Calculated results with some random noise added

{"compound": "4H-SiC", "system": "C in place of one Si atom paired with Ga on the Si site", "method": "approximate HSE06", "E_B (neutral) [eV]": 0.35}
{"compound": "HfO2", "space_group": "Pca21", "system": "-3 state of vacancy-mediated Nb_Hf (V_Hf partner), polar orthorhombic", "method": "approximate HSE06", "remark": "The r2SCAN search in the smaller supercell gave a path whose top lies 0.3 eV above this path's highest saddle in that same cell", "migration barrier (along [0 0 1]) [eV]": 2.69}
{"compound": "wurtzite GaN", "space_group": "P63mc", "system": "nearest-neighbour pair of one Al atom in place of a host Ga atom and a vacancy on the Ga sublattice", "method": "approximate HSE06", "binding energy with the Fermi level at the conduction band's bottom [eV]": 0.24}
{"compound": "zinc-blende InP", "space_group": "F-43m", "system": "substitutional C on the P site adjacent to the Sn_In substitutional defect", "method": "approximate HSE06", "equilibrium binding energy at the valence band's top [eV]": 0.78}
{"compound": "monoclinic Ga2O3", "system": "Ti on Ga's site next to a vacancy of Ga", "method": "approximate HSE06", "transition level above valence band (0/-2) [eV]": 1.99}
{"compound": "C", "space_group": "Fd-3m", "system": "substitutional Ge on the C sublattice beside Al substituting for C", "method": "approximate HSE06", "binding energy (attraction positive) for Al_C(0) + Ge_C(0) → Al_C–Ge_C(0) [eV]": -0.64}
{"compound": "Al2O3", "space_group": "C2/m", "system": "migration of interstitial In, θ-phase, charge +3", "method": "approximate HSE06", "remark": "The r2SCAN search in the smaller supercell gave a path whose top lies 0.5 eV above this path's highest saddle in that same cell; In r2SCAN a form with the displaced host atom further from the guest, or the host further rearranged, lies up to 0.5 eV below the lowest compact form; The r2SCAN search in 100 sites also met a path whose top is at only about 0.8 eV", "activation energy for migration (along [0 1 0]) [eV]": 1.55}
{"compound": "silicon", "system": "nearest-neighbour configuration of a single As atom replacing Si and As substituting for Si", "method": "approximate HSE06", "binding energy associated with As_Si(+1) + As_Si(+1) + e⁻ → As_Si–As_Si(+1) [eV]": -0.04}
{"compound": "alpha-quartz SiO2", "system": "Al_Si-Mg_Si pair", "method": "approximate HSE06", "Fermi-level-dependent binding energy at mid-gap [eV]": -1.65}
{"compound": "2H-MoS2", "system": "vacancy on the Mo site next to the S vacancy", "method": "approximate HSE06", "remark": "a lower state of v_Mo–v_S(-1) may be missing", "thermodynamic charge transition level (0/-1) from the valence band [eV]": 0.27}
{"compound": "ZnO", "space_group": "P63mc", "system": "interstitial In diffusion, wurtzite, charge +3", "method": "approximate r2SCAN", "remark": "r2SCAN's barrier changed by +0.34 eV from the smaller supercell to the larger, so it may not be converged in the cell's size", "hopping barrier for long-range diffusion (within the (0 0 1) plane) [eV]": 1.11}
{"compound": "crystalline InGaZnO4, with Ga and Zn ordered in rows", "system": "Zn vacancy with the Hf_In substitutional defect as its nearest neighbour", "method": "approximate HSE06", "pair binding energy (Hf_In(+1) + v_Zn(-2) → Hf_In–v_Zn(-1)) [eV]": 0.84}
{"compound": "rutile GeO2", "system": "Sb_Ge-V_Ge pair", "method": "approximate HSE06", "remark": "the host may rearrange around Sb_Ge–v_Ge(0)", "0/-2 thermodynamic level (from VBM) [eV]": 1.31}
{"compound": "cubic BN", "system": "B vacancy directly beside the Be_B substitutional defect", "method": "approximate HSE06", "remark": "Be_B–v_B(-3) may not be converged; Be_B–v_B can rearrange into a lower defect", "transition level above valence band (-2/-3) [eV]": 3.08}
{"compound": "baddeleyite (ZrO2)", "system": "nearest-neighbor pair of Sr replacing a Zr atom and a Sr_Zr substitution", "method": "approximate HSE06", "remark": "the host may rearrange around Sr_Zr–Sr_Zr(-2)", "-2/-4 thermodynamic level below the CBM [eV]": 3.29}